These calculated values have been blurred a little, so none is exact.

At the approximate r²SCAN level, the energy to transfer the dopant from the Si0.75Ge0.25 interior to the interface for the Si0.75Ge0.25/Si(110) heterojunction with C on an interfacial Ge or Si site (0.6 x 10^14 cm^-2) (remark: the alloy is an ordered stand-in) is about -0.1 eV.
The approximate r²SCAN prediction for the energy to transfer the dopant from the AlAs interior to the interface of the AlAs/GaAs(001) heterojunction with an interfacial F interstitial (1.56 x 10^14 cm^-2) is -0.06 eV.
The ΔE_seg (bulk Si → interface) for the Si0.5Ge0.5/Si(111) heterojunction with N on an interfacial Ge or Si site (1.95 x 10^14 cm^-2) (remark: another sort of site lies lower; the alloy is an ordered stand-in), according to approximate HSE06, is -0.2 eV.
For Bi_As at the In0.5Al0.5As/In0.5Ga0.5As(001) interface (1.44 x 10^14 cm^-2), the energy to transfer the dopant from the In0.5Ga0.5As interior to the interface expected from approximate HSE06 is about -0.07 eV.
This section concerns Sn substituting for Ga or In at the In0.5Ga0.5As/InP(001) interface (1.43 x 10^14 cm^-2), whose energy to transfer the dopant from the In0.5Ga0.5As interior to the interface in approximate r²SCAN is about 0.0 eV.
If approximate HSE06 is used for interstitial sodium at the interface of germanium grown on (001)-oriented Si0.25Ge0.75 (1.59 x 10^14 cm^-2) (remark: the alloy is an ordered stand-in), the resulting energy to transfer the dopant from the Si0.25Ge0.75 interior to the interface is about 0.00 eV.
